Surrogate-model predictions

compound, theory, remark, interfacial work of separation [J/m²]
4H SiC(0001)B grown on cubic GaSb(110), estimated r2SCAN+rVV10, -, 1.67
Pm-3m FeRh(110) on R-3 BiI3(01-12), estimated r2SCAN+rVV10, this method failed a lab check: work of separation, 1.2
hexagonal Sm(0001) grown on orthorhombic BaAg2(011), estimated r2SCAN+rVV10, -, 1.43
rhombohedral AlF3(01-12) grown on ferroelectric orthorhombic HfO2(110), estimated r2SCAN+rVV10, -, 1.15
Pnma PdGe(111) on Pm-3m RuAl(110), estimated r2SCAN+rVV10, -, 3.43
orthorhombic Hf3AlN(001) grown on fcc Pt(110), estimated r2SCAN+rVV10, -, 5.8
R-3m LiPb(10-11) on I41/a BaMoO4(001), estimated r2SCAN+rVV10, this method failed a lab check: work of separation, 0.78
interface between W(110) and Mo2N(101), estimated r2SCAN+rVV10, "this method has passed no lab check, and failed one on pairs that react", 4.75
chalcopyrite MgGeAs2(001) grown on antiperovskite K3OI(100), estimated r2SCAN+rVV10, -, 1.08
Fm-3m InTe(110) on P4/mmm CoPt(001), estimated r2SCAN+rVV10, -, 2.57
P4/mmm FePd(001) on F-43m ZnS(110), estimated r2SCAN+rVV10, this method failed a lab check: work of separation, 1.86
trigonal Ti2O(10-10) grown on orthorhombic V6Si5(110), estimated r2SCAN+rVV10, -, 4.72
Ca(111) on B-ended MoB2(0001) (rhombohedral MoB2 structure), estimated r2SCAN+rVV10, "this method has passed no lab check, and failed one on pairs that react", 3.25
MAX-phase Ti2AlN(0001) grown on orthorhombic LiB3O5(100), estimated r2SCAN+rVV10, this method failed a lab check: work of separation, 1.62
P63/mmc Re(10-11) on Immm Sr2PdO3(001), estimated r2SCAN+rVV10, this method failed a lab check: work of separation, 1.72
antiperovskite Ti3AlN(100) grown on cubic SrTl(111), estimated r2SCAN+rVV10, -, 1.65
interface between Zr(0001) and VSi2(11−21), estimated r2SCAN+rVV10, "this method has passed no lab check, and failed one on pairs that react", 4.06
cubic TiRu(100) grown on orthorhombic perovskite NaMgF3(001), estimated r2SCAN+rVV10, this method failed a lab check: work of separation, 1.2
tetragonal W2B(101) grown on orthorhombic YGe(111), estimated r2SCAN+rVV10, -, 3.39
interface between Sr(001) and B-ended VB2(0001), estimated r2SCAN+rVV10, "this method has passed no lab check, and failed one on pairs that react", 2.61
CrB-type NiB(111) grown on orthorhombic Cu3Ge(001), estimated r2SCAN+rVV10, -, 2.39
tetragonal SrWO4(101) grown on antifluorite Li2O(111), estimated r2SCAN+rVV10, -, 0.58
tetragonal Sn(100) grown on orthorhombic TlF3(010), estimated r2SCAN+rVV10, this method failed a lab check: work of separation, 2.45
cubic NbC(100) grown on tetragonal Mo5Ge3(110), estimated r2SCAN+rVV10, -, 2.63